Q: What does ML-DFT (r2SCAN) give for FeSb on amorphous Al2O3 (remark: a learned potential made the glass; this method failed a lab check)?
A: The effective work function is 4.70 eV.